1. Ca<sub>2</sub>TlIn<sub>2</sub>AgI<sub>8</sub> (#71): ML-HSE06 predicted bandgap 2.8 eV
2. Ba<sub>2</sub>Gd(CO<sub>3</sub>)<sub>2</sub>F<sub>3</sub> (#60): ML-HSE06 predicted bandgap 7.2 eV
3. Ca6Ag2S (P21/c): ML-HSE06 predicted bandgap 0.0 eV
4. BaIn<sub>4</sub>O<sub>7</sub> (#15): ML-DD-r²SCANH with spin-orbit coupling predicted bandgap 4.1 eV
5. NbV<sub>3</sub>O<sub>4</sub>(PO<sub>4</sub>)<sub>4</sub> (#6): ML-HSE06 predicted bandgap 2.9 eV
6. Mn3As2 (Ibam): ML-HSE06 predicted bandgap 0.7 eV
7. Rb2Pb2Ge2O7 (P-3): ML-HSE06 predicted bandgap 4.2 eV
8. Cs<sub>2</sub>AuCl<sub>5</sub> (#107): ML-HSE06 predicted bandgap 1.7 eV